Values estimated by a neural network for real and hypothetical materials (not calculations)

At the ML-r2SCAN+rVV10 level, Ni(111) on TiSi(001) (FeB type) (remark: this method failed a lab check) shows a W_sep of 4.0 J/m2.

At the ML-r2SCAN+rVV10 level, amorphous Mg66Hf34 oxynitride with 13% N (remark: a learned potential made the glass) shows an elastic modulus (E) of 137 GPa.

According to ML-RPBE, Ir₂Al₉(100) in P2₁/c has a ΔE_N (RPBE) of -0.9 eV.

According to ML-r2SCAN, Ta2N in Ia-3d (remark: without LO-TO splitting) has a highest-frequency Γ mode without LO–TO splitting of 605 1/cm.

According to ML-r2SCAN+U, Gd₂Ni₄B₇ClO₁₇ in P1̄ has a bulk modulus B_0 of 139 GPa.

According to ML-r2SCAN with HSE06 band edges, the InGaP₂(110)–TaRh₃ interface (remark: this method failed a lab check) has a Schottky barrier height for electrons of 0.8 eV.

At the ML-r2SCAN+rVV10 level, Cs₂AsH(131) in Cmcm (from the bulk band edges) shows an ionization potential (IP) of 2.2 eV.

According to ML-HSE06, Cs₄TbTa₂Ag₃S₁₀(010) in Pmm2 (from the bulk band edges) (remark: 4f levels left out) has an ionization potential (IP) of 4.7 eV.

According to ML-r2SCAN, SrPmGaO4 in Pnma has a bulk modulus B_0 of 113 GPa.

According to an ML model of the study of adsorption in HSE06+D4 (starting from r2SCAN's structures), Sm₃Pd₃Cu₈(123) in Immm has an E_ads of CO (HSE06+D4) of -1.4 eV.

According to ML-HSE06, MgIn₂GePd₄ in P6̄m2 has a predicted E_g of 0.0 eV.

According to ML-HSE06, scandium tantalate(011) in P2/c (from the bulk band edges) has an ionization potential (IP) of 7.1 eV.

According to ML-r2SCAN with HSE06's shift, amorphous Y63Hf19Si12La6 oxide (remark: a learned potential made the glass; this method failed a lab check) has a predicted optical band gap E_g from the Tauc plot of 5.6 eV.

According to ML-r2SCAN+rVV10, Y₂ErAsSe₃ in P1̄ has a hole effective mass of 0.5 m₀.

At the ML-r2SCAN level, CdBi2PdO6 in R3 shows a static k value of 37.

At the ML model of the study of a defect (r2SCAN, against HSE06's band edges) level, interstitial Mg in LaBiO3 in R3c (remark: further charges may be stable) shows an E_f(defect) at E_F = (E_V + E_C)/2 for the most favorable chemical potentials of 2.9 eV.